{"formula": "CaInF4", "sg": "C2/c", "xc": "ML-r²SCAN", "average electron effective mass [mₑ]": 1.05}